# Neural-network predictions for possibly hypothetical materials

Compound, Space group, Case, Theory, Remark, Result
MgCo2In (110) surface, Fm-3m, -, ML-RPBE, -, adsorption energy of CO by RPBE -1.93 eV
"interface between crystalline TaZrN2 and Al2O3, with 7 O/nm² at the interface", -, -, ML-r2SCAN, a learned potential made the glass; this method failed a lab check, effective work function 4.85 eV
KNa3SiO4 (001) surface, Pm, from the bulk band edges, ML-HSE06, -, ionization energy 4.27 eV
amorphous Ge51Se34Te15, -, -, an ML model of a learned potential, -, density 4.88 g/cm³
Cr3Ge/AlGaAs2(001) interface, -, -, ML-r2SCAN with HSE06 band edges, this method failed a lab check, electron barrier 0.95 eV
Re, P63/mmc, (10-10) surface, ML-r2SCAN+rVV10, -, work function 4.88 eV
cubic NaCl(100)/monoclinic ZnSiO3(100) heterointerface, -, -, ML-r2SCAN+rVV10 with HSE06 band edges, -, valence offset (film less substrate) -0.13 eV
ZnxCd1−xSe (x = 0.4375)/GaAs1−xPx (x = 0.125) heterojunction on GaAs(001), -, -, ML-HSE06 with spin–orbit coupling, this method failed a lab check, hole barrier from the first layer into the second -0.68 eV
cubic TbNiSb(110) with a cubic LiTl(110) overlayer, -, -, ML-r2SCAN+rVV10, this method failed a lab check, work of separation 1.53 J/m²
InAl2As3, Cc, vanadium replacing In, ML-HSE06, further charges may be stable, transition level above valence band (0/-1) 1.47 eV
amorphous Si23.6Zr13.6Ge2.8O20.4N39.6, -, -, ML-r2SCAN, a learned potential made the glass, static dielectric constant 14.0
Zn0.125Cd0.875S0.5Te0.5/In0.625Ga0.375As0.5625Sb0.4375 heterojunction on InP(110), -, -, ML-HSE06 with spin–orbit coupling, this method failed a lab check, hole barrier from the first layer into the second -0.94 eV